# Values estimated by a neural network (not calculations)

At the ML-r2SCAN level, Ca₂YMo₂O₈(AsO₄) in I4₁/a, #88 shows a CBM effective mass of 3.2 m₀. According to an ML model of a dielectric-dependent hybrid + spin-orbit coupling, the β-Al₀.₇₅In₀.₂₅GaO₃/β-(In₀.₂₅Ga₀.₇₅)₂O₃ heterojunction, (001) orientation, at the in-plane lattice constant of β-Al₀.₅Ga₁.₅O₃ (remark: this method failed a lab check) has a valence band discontinuity ΔE_v (positive if higher in β-Al₀.₇₅In₀.₂₅GaO₃) of -0.19 eV. According to ML-r2SCAN+U and HSE06, CuGeSiO₅ in Pnma, #62 has a total (electronic + ionic) dielectric constant of 5.72. According to ML-HSE06 + spin-orbit coupling, the GaAsSb (Sb fraction 0.3125)/ZnTe heterojunction, (110) orientation, at the in-plane lattice constant of InP (remark: this method failed a lab check) has a valence band discontinuity ΔE_v (positive if higher in GaAs₀.₆₈₇₅Sb₀.₃₁₂₅) of 0.28 eV. At the ML-r2SCAN level, CuWFe2Os2Al2 in Pmc21 shows a G-modulus of 98 GPa. According to ML-r2SCAN, Ba₃Bi₂Si₃O₁₂ in Ia3̄d, #230 has a hole effective mass of 2.12 m₀. At the ML-r2SCAN level, glassy Al₁₇.₃Si₁₆.₉Y₁.₅Sr₁.₁O₆₃.₂ (remark: a learned potential made the glass) shows a formation energy of -3.06 eV/atom. According to ML-r2SCAN+rVV10, AgMg(110) in contact with KBr(001) (rock salt structure) (remark: this method failed a lab check) has an interface separation energy of 0.30 J/m^2. According to ML-HSE06, Ce on Sr's site in Sr2In2O5 in C2/m (remark: further charges may be stable) has a charge-state transition level (+/0) referenced to the VBM of 3.11 eV. At the ML-r2SCAN level, Cs₄CuAu₃Ge₄S₁₆ in Cmmm, #65 shows a CBM effective mass of 4.8 m₀. According to ML-r2SCAN, the (321) surface of SrW4O12 in Im-3m has a WF of 4.32 eV. At the ML-r2SCAN level, CsAlF₄·2H₂O in C2/c, #15 shows a hole effective mass of 15.7 m₀.